Rough figures, taken from calculations and perturbed at random.

The short answer is that the approximate r2SCAN segregation energy from bulk Si for B_Ge or B_Si at the Si₀.₅Ge₀.₅/Si(110) interface (at a coverage of 0.6 × 10¹⁴ atoms cm⁻²) (remark: the alloy is an ordered stand-in) is -0.2 eV.
The value we adopt for the approximate r2SCAN ΔE_seg (GaAs bulk → interface) of the Al₀.₂₅Ga₀.₇₅As/GaAs(001) heterojunction with an interfacial C_As defect (at a coverage of 0.78 × 10¹⁴ atoms cm⁻²) is -0.11 eV.
Next is Ga- or In-site B at the In₀.₅Ga₀.₅As-on-InP(001) interface (at a coverage of 1.43 × 10¹⁴ atoms cm⁻²), where approximate r2SCAN puts the ΔE_seg (In₀.₅Ga₀.₅As bulk → interface) at -0.2 eV.
Based on approximate r2SCAN, the ΔE_seg (GaN bulk → interface) for interstitial H at the In₀.₂₅Ga₀.₇₅N/GaN(0001) interface (at a coverage of 0.95 × 10¹⁴ atoms cm⁻²) is estimated at -0.56 eV.
Within the approximate r2SCAN approximation, the ΔE_seg (InP bulk → interface) for As- or P-site S at the In₀.₅Al₀.₅As-on-InP(001) interface (at a coverage of 1.43 × 10¹⁴ atoms cm⁻²) takes the value about -0.06 eV.
At the approximate r2SCAN level, the ΔE_seg (GaN bulk → interface) for Al- or Ga-site Si at the Al₀.₂₅Ga₀.₇₅N-on-GaN(0001) interface (at a coverage of 0.95 × 10¹⁴ atoms cm⁻²) is about 0.06 eV.
According to approximate HSE06, the ΔE_seg (GaAs bulk → interface) for Ga- or In-site Be at the In₀.₅Ga₀.₅P-on-GaAs(001) interface (at a coverage of 1.56 × 10¹⁴ atoms cm⁻²) equals about 0.03 eV.
The segregation energy from bulk Ge for interfacial H_i in GaAs/Ge(001) (at a coverage of 1.55 × 10¹⁴ atoms cm⁻²) (remark: another sort of site lies lower), according to approximate r2SCAN, is about -0.12 eV.
For reference, the approximate HSE06 segregation energy from bulk Ge for Zn incorporated on Ge or Si sites at the boundary between the Ge layer and the underlying Si(110) (at a coverage of 1.59 × 10¹⁴ atoms cm⁻²) is about 0.12 eV.
The approximate r2SCAN segregation energy from bulk Si for interfacial H_i in Si₀.₅Ge₀.₅/Si(001) (at a coverage of 1.69 × 10¹⁴ atoms cm⁻²) (remark: the alloy is an ordered stand-in) is 0.0 eV.
